Estimates, from a fitted model

# ML-estimated work function [electron-volts]; ML-estimated bulk modulus B [gigapascals]; ML-estimated average atomic volume [Å³]
Cs$_{3}$Fe$_{2}$Se$_{4}$ is 3.41 17.5 34.2
CuSb(PSe$_{3}$)$_{2}$ is 5.22 29.9 24.5
GeO is 5.52 39.6 15.04
Rh$_{3}$Sn is 4.81 215 15.06
Sm0.02Ce0.98 is 2.87 20.2 32.9
GdCa$_{2}$Mn$_{2}$O$_{7}$ is 4.65 153 11.45
Cu$_{2}$Al$_{2}$TeSe$_{3}$ (space group C2) is 5.20 68 22.8
BaGe$_{4}$ (space group I4/mmm) is 3.64 45.9 23.9
Li$_{2}$Ni$_{3}$S$_{4}$ is 4.85 59 15.87
ZnSeS$_{3}$ is 5.44 25.2 22.8
AgBiP$_{2}$O$_{6}$ is 5.27 58 13.99
LiNi is 2.75 79 11.74
NbMnCrF is 4.00 131 13.39
GaGeO is 4.63 61 17.32
Ag0.94Au0.06 is 4.38 108 17.05
P$_{0.99}$Te$_{0.01}$ is 4.44 24.0 20.9
CuBi(VO$_{3}$)$_{2}$ (space group P$\bar{3}$1c) is 5.08 89 12.37
Al$_{3}$Fe is 4.30 108 14.74
RbErCdS3 is 4.30 34.6 26.3
SnH$_{5}$CI$_{3}$F$_{2}$ is 4.67 9.8 20.5
NiPbN$_{2}$ is 4.63 98 13.55
C$_{6}$CoHN$_{6}$Tl$_{2}$ is 4.95 21.4 16.48
AgSeS2 is 5.36 23.2 22.8
Mg$_{0.05}$Cd$_{0.95}$ is 4.13 47.1 21.7